Machine-learning estimates, not calculations

| compound | theory | remark | ideal work of separation [J/m2] |
|---|---|---|---|
| Pb(111)/TlBiTe2(0001) stack | ML-r2SCAN+rVV10 | this method failed a lab check: work of separation | 0.41 |
| Zn2PN3(100)/TiO2(101) [I41/amd] stack | ML-r2SCAN+rVV10 | - | 0.71 |
| TmAu(110)/Nb2Se3(10-1) stack | ML-r2SCAN+rVV10 | - | 1.82 |
| ZnO2H2(101)/ScTaO4(010) stack | ML-r2SCAN+rVV10 | - | 1.02 |
| Sr2B2O5(001)/LaTaO4(100) stack | ML-r2SCAN+rVV10 | - | 1.86 |
| MgV2O6(001)/CaF2(110) stack | ML-r2SCAN+rVV10 | - | 0.43 |
| Im-3m W(110) on Fm-3m Co2MnAl(100) | ML-r2SCAN+rVV10 | - | 5.19 |
| PaAs(100)/AlO2H(100) stack | ML-r2SCAN+rVV10 | this method failed a lab check: work of separation | 0.6 |